Estimates from a network trained on simulations for known or invented materials (not first-principles results)

| formula | space group | theory | result |
|---|---|---|---|
| Hf$_3$NiRhCdAl$_3$ | P$\bar{6}$, #174 | ML-r2SCAN | average interband contribution to Im(ε) in the 800–2500 nm range 35.7 |
| Zn4CdHg3S4O4 | P212121 | ML-r2SCAN shifted to the HSE06 gap | refractive index n$_c$ at 589 nm 2.56 |
| Nb$_7$Ru$_6$B$_8$ | P6/m, #175 | ML-r2SCAN | constant-volume specific heat capacity at 298 K 0.311 J g⁻¹ K⁻¹ |
| CaCu$_4$Ga$_3$ | P4/mmm, #123 | ML-r2SCAN | ω$_p$,max 6.97 eV |
| Re3Si2NiS2O20 | R-3 | ML-r2SCAN+U shifted to the HSE06 gap | birefringence at 589 nm 0.116 |
| CaNiOsSi2 | I-4m2 | ML-r2SCAN | D$_{calc}$ 7.23 g/cc |
| Cs3CuBr5 | Ibam | ML-r2SCAN+rVV10 shifted to the HSE06 gap | refractive index n$_c$ at 589 nm 1.80 |
| LaInMoO$_6$ | P$\bar{3}$1c, #163 | ML-r2SCAN | universal anisotropy index A^U 0.95 |